Rough figures, taken from calculations and perturbed at random

| Compound | Symmetry | Case | Theory | Remark | Result |
|---|---|---|---|---|---|
| HfO₂ (hafnium dioxide) | Pca2₁, no. 29 | Ti(Hf)–Zr(Hf) pair | approximate DFT-HSE06 | the host may rearrange around Ti_Hf(+2) | binding energy (positive if they attract) (Ti_Hf(+2) + Zr_Hf(0) → Ti_Hf–Zr_Hf(+2)) 0.11 eV |
| wurtzite AlN | P63mc | Ga on Al's site next to a vacancy of N | approximate DFT-HSE06 | - | binding energy (positive if they attract) (Ga_Al(0) + v_N(+1) → Ga_Al–v_N(+1)) 0.28 eV |
| monoclinic ZrO2 | P21/c | C on O's site next to C on O's site | approximate DFT-HSE06 | a level of C_O–C_O may be missing | binding energy (positive if they attract) (between neutral defects) 5.11 eV |
| GaN (gallium(III) nitride) | - | Ge(Ga)–Li(Ga) pair | approximate DFT-HSE06 | - | binding energy (positive if they attract) (Ge_Ga(+1) + Li_Ga(-1) → Ge_Ga–Li_Ga(0)) 0.88 eV |
| 4H-silicon carbide | - | Sc(Si)–V(Si) pair | approximate DFT-HSE06 | Sc_Si–v_Si(-1) can rearrange into a lower defect; Sc_Si–v_Si can rearrange into a lower defect; v_Si can rearrange into a lower defect | binding energy (positive if they attract) (Sc_Si(-1) + v_Si(0) → Sc_Si–v_Si(-1)) 0.48 eV |